# ML estimates for possibly hypothetical materials (not calculations)

(Lu,Nb)Ox-inserted amorphous SiO2/HfO2 (inserted cations: 50% Lu, 50% Nb) / ML-DFT (r2SCAN) (remark: a learned potential made the glass; this method failed a lab check; the HfO2 is largely crystalline) / threshold shift: -0.066 V